# Machine-learning estimates for materials that may not exist (not simulated directly)

According to ML-r2SCAN meta-GGA, C₄H₆MnO₅ [#176] has a shear modulus of elasticity of 9.6 GPa.

At the ML-r²SCAN+U level, KMo₂P₃O₁₂ [#12] shows an effective mass of holes of 6.2 mₑ.

According to ML-HSE06 hybrid DFT, amorphous silicon aluminum oxynitride (Al/(Si+Al) = 0.06, N/(N+O) = 0.31) (remark: a learned potential made the glass) has an estimated band gap E_g including band-tail states of 4.79 eV.

According to ML-HSE06 hybrid DFT, La₂GeO₄CN₂ [#2] has an estimated band gap of 5.14 eV.

At the ML-r²SCAN+rVV10 level, radium lanthanum zinc sulfide (RaLa₂ZnS₅) [#140] shows a bulk modulus B_0 of 66 GPa.

At the ML-r2SCAN meta-GGA level, B and V on each other's sites in V5B6 [I41/amd] (charge: 0) shows a formation energy of a pair of neighbouring anti-site defects of 7.28 eV.

According to ML-r2SCAN meta-GGA, cubic sodium thiophosphate(310) has an ionisation energy of 5.20 eV.

According to ML-r2SCAN meta-GGA, one titanium and one lead atom with their lattice sites swapped in DyTiPb intermetallic [#186] (charge: 0) has a formation energy of a pair of neighbouring anti-site defects of 1.91 eV.

According to ML-r²SCAN+rVV10 with HSE06 band edges, the BaF₂(111)–Pt₃Sn(111) interface has an n-type barrier height of 4.02 eV.

At the ML model of the study of adsorption in HSE06 (starting from r²SCAN+rVV10's structures) level, Hf₃₁LaC₁₆N₁₆(101̄1) [#160] shows an E_ads(C) from HSE06 of 2.66 eV.

According to ML-r²SCAN+rVV10, the (310) surface of Tl2Cd2ZnS4 [Ibam] has an ionisation energy of 5.33 eV.

According to ML-BEEF-vdW, on RPBE's structures, a (110) slab of Rh₂ZrAl intermetallic [#139] has an energy of adsorption E_ad of carbon at the BEEF-vdW level of 2.13 eV.

At the ML-r2SCAN meta-GGA level, Mn5Te6 [P-3m1] shows a shear modulus of elasticity of 20.2 GPa.

According to an ML model of a dielectric-dependent hybrid + spin-orbit coupling, the SrSnO₃–LaLuO₃ heterointerface (substrate: KTaO₃(001)) (remark: this method failed a lab check) has a valence-band edge of SrSnO₃ above that of LaLuO₃ of -1.24 eV.

At the ML-r2SCAN meta-GGA level, strontium calcium oxide (SrCa₂O₃) [#71] shows an estimated band gap of 3.86 eV.

At the ML-r2SCAN meta-GGA level, a (110) slab of copper palladium germanide (Cu₂PdGe) [#225] shows a work function φ of 4.80 eV.